Machine-learning estimates, not calculations

[ML-HSE06] monoclinic HfO2, first-neighbour pair formed by F at a site normally held by O and the Na-on-Hf substitution: binding energy (positive if they attract) (between neutral defects) = 5.63 eV
[estimated HSE06] 4H-silicon carbide, vanadium in an interstitial position paired with fluorine replacing carbon (remark: shallow levels aren't counted): acceptor ionization energy (-/0) = 3.1 eV
[ML-predicted HSE06] sapphire (Al2O3), Be atom occupying an Al site paired with a Cu interstitial: pair binding energy for a Fermi level at the conduction band's bottom = 0.29 eV
[ML-HSE06] wurtzite ZnO (P63mc), Sc at a site normally held by Zn next to Ca at a site normally held by Zn: binding energy for all-neutral constituents = 0.06 eV
[surrogate HSE06] Hf0.5Zr0.5O2 in hafnia's polar orthorhombic form, with Hf and Zr in alternate (001) planes, complex of P in place of one Zr atom and P on the Zr site (remark: shallow levels aren't counted): -4/-6 thermodynamic level (from VBM) = 5.37 eV
[ML-HSE06] wurtzite GaN (P63mc), interstitial C next to interstitial Li (remark: shallow levels aren't counted): ε(+3/+2) measured down from the conduction band edge = 2.57 eV
[ML-HSE06] monoclinic ZrO2, nearest-neighbour configuration of As at a site normally held by Zr and the Ca-on-Zr substitution: charge-conserving binding energy for As_Zr(+1) + Ca_Zr(-2) → As_Zr–Ca_Zr(-1) = 0.81 eV